Machine-learning estimates, not calculations

Hf0.5Zr0.5O2 in hafnia's polar orthorhombic form, with Hf and Zr in alternate (001) planes, Be on Hf's site next to a vacancy of Hf | estimated HSE06 (remark: shallow levels aren't counted) | location of ε(-2/-3) above the valence band edge 2.03 eV
3C-SiC, substitutional P on the Si sublattice paired with a N_i interstitial | surrogate HSE06 | binding energy (positive if they attract) (P_Si(+1) + N_i(+1) → P_Si–N_i(+2)) -0.31 eV